melt-quenched amorphous Al₀.₅₂Y₀.₂₄Si₀.₂₄O₁.₆₂
functional: ML-r²SCAN
remark: a learned potential made the glass
static relative permittivity: 9.4

melt-quenched amorphous Sn₀.₃₄Ti₀.₃₅Ga₀.₂₂Y₀.₀₉O₁.₈₄₅
functional: ML-r²SCAN
remark: a learned potential made the glass
static relative permittivity: 17.5

melt-quenched amorphous Al₀.₉₁Zn₀.₀₉O₁.₄₅₅
functional: ML-r²SCAN
remark: a learned potential made the glass
static relative permittivity: 8.8

melt-quenched amorphous Zr₀.₁₈Ge₀.₈₂
functional: ML-r²SCAN
remark: a learned potential made the glass
static relative permittivity: 23.6

melt-quenched amorphous Ti₀.₇Hf₀.₂₄Al₀.₀₆O₁.₉₇
functional: ML-r²SCAN
remark: a learned potential made the glass
static relative permittivity: 25.6

amorphous Te60La23Zn17 oxide
functional: ML-r²SCAN
remark: a learned potential made the glass
static relative permittivity: 17.9

melt-quenched amorphous Zn₀.₃₅Zr₀.₂₈Ge₀.₂₆Sn₀.₁₁O₁.₆₅
functional: ML-r²SCAN
remark: a learned potential made the glass
static relative permittivity: 14.7

amorphous Zr58Hf32Si10 oxynitride with 59% N
functional: ML-r²SCAN
remark: a learned potential made the glass
static relative permittivity: 26.5